* Sn₂Ca₈Ge [No. 31], (001) slab: ML-r2SCAN work function 2.70 eV
* Mo(110) on top of tetragonal YSi₂(001): ML-r2SCAN+rVV10 (remark: this method failed a lab check) work of separation 4.01 J/m²
* Hf₂In₃Mg₂ [No. 2]: ML-r2SCAN plasma frequency 3.71 eV
* Fm-3m TiN(100) on Cmcm Hf3AlN(010): ML-r2SCAN+rVV10 (remark: this method failed a lab check) work of separation 3.17 J/m²
* Nb₀.₇₂Al₀.₂₈O₂.₂₂ glass: ML-r2SCAN+rVV10 (remark: a learned potential made the glass) density 4.05 g/cm³
* PbMg2O4 [P21/m], at 300 K: ML-r2SCAN+U isotopically pure lattice thermal conductivity 8.0 W/(m K)
* La4CrIn16Sn3 [R-3]: ML-r2SCAN formation energy -0.36 eV per atom
* AlGe₂N₃ [No. 187], (303̄1) slab: ML-r2SCAN+rVV10 ionization potential 5.09 eV
* amorphous Sb54Sr22Ta19Ti5 oxide: an ML model of a learned potential density 5.09 g/cm³
* silicon lanthanum strontium oxynitride glass (Si₀.₅₇La₀.₂₇Sr₀.₁₆O₀.₉₄₃N₀.₅₀₈): ML-r2SCAN (remark: a learned potential made the glass) formation energy -2.55 eV/atom
* RuO₂(110)/monolayer MoSi₂N₄ contact: ML-r2SCAN+rVV10 with HSE06 band edges (remark: this method failed a lab check) electron barrier 1.49 eV
* Rb₂TeOF₄ [No. 63], (011) slab, from the bulk band edges: ML-r2SCAN ionization potential 6.38 eV
* CdB₂GeAs₄ [No. 4], Cd vacancy (Vac(Cd)) diffusion, ion charge: 2, path: the easiest: ML-HSE06 on a learned potential's paths migration barrier 1.25 eV
* Be₈SrN₆ [No. 6]: ML-r2SCAN bulk modulus 167 GPa
* junction between GaAs and Hg₀.₃₇₅Zn₀.₆₂₅Se (substrate: In₀.₆₂₅Al₀.₃₇₅P(001)): ML-HSE06+SOC (remark: this method failed a lab check) electron barrier from the first layer into the second -0.53 eV
* Si₀.₆Ho₀.₄O₁.₈/SiGe: ML-r2SCAN with hybrid band edges (remark: a learned potential made the glass; this method failed a lab check; 4f levels left out) electron barrier 2.82 eV